Estimated by a model fitted to DFT

We ran ML-HSE06 on Al on Si's site next to Nb on Si's site in alpha-quartz SiO2 in P3221 (remark: shallow levels aren't counted) and found that its acceptor level (−/0) above Ev is 5.65 eV.
We ran ML-predicted HSE06 on S on O's site next to W on Hf's site in HfO2 in Pca21 and found that its Eb (energy released on pairing) for S_O[0] + W_Hf[2+] → (S_O–W_Hf)[2+] is 0.88 eV.
We ran ML-HSE06 on Nb diffusing interstitially in cubic CSi in F4̄3m (3C, neutral charge state) and found that its migration barrier is 1.82 eV.
We ran ML-estimated HSE06 on Si on Y's site next to interstitial Li in cubic Y2O3 in Ia-3 and found that its Eb (energy released on pairing) for Si_Y[+] + Liᵢ[+] → (Si_Y–Liᵢ)[2+] is 0.42 eV.
We ran ML-estimated HSE06 on As on N's site next to a vacancy of N in β-Si3N4 in P63/m and found that its Eb (energy released on pairing) for As_N[2+] + V_N[+] → (As_N–V_N)[3+] is 0.56 eV.
We ran surrogate HSE06 on a pair made of a substitutional Si impurity at the Al site and a substitutional Sn impurity at the Al site in α-Al₂O₃ in R3̄c and found that its Eb (energy released on pairing) for neutral pair from neutral constituents is 2.65 eV.
When W diffusing interstitially in monoclinic O₂Zr in P2₁/c (monoclinic, 3+ charge state) is calculated with surrogate r2SCAN, the migration barrier is 2.62 eV.
When a pair made of a substitutional Re impurity at the Sn site and a substitutional Ti impurity at the Sn site in rutile O₂Sn is calculated with surrogate HSE06 (remark: shallow levels aren't counted), the triple donor level (2+/3+) below Ec is 1.08 eV.
We ran ML-estimated HSE06 on a pair made of interstitial Co and interstitial Li in Si and found that its Eb (energy released on pairing) for Coᵢ[+] + Liᵢ[+] → (Coᵢ–Liᵢ)[2+] is -0.28 eV.
We ran surrogate HSE06 on a pair made of a substitutional Ga impurity at the Si site and interstitial Cu in orthorhombic N₂OSi₂ in Cmc2₁ (remark: shallow levels aren't counted) and found that its transition level (2−/0) above Ev is 5.43 eV.
We ran estimated HSE06 on a pair made of a substitutional La impurity at the Ti site and interstitial Co in rutile O₂Ti in P4₂/mnm (remark: shallow levels aren't counted) and found that its double donor level (+/2+) above Ev is 1.02 eV.
When a pair made of a substitutional Ni impurity at the Ge site and a substitutional Sc impurity at the Ge site in alpha-quartz GeO₂ in P3₁21 is calculated with ML-estimated HSE06, the Eb (energy released on pairing) for Ni_Ge[0] + Sc_Ge[−] → (Ni_Ge–Sc_Ge)[−] is 0.49 eV.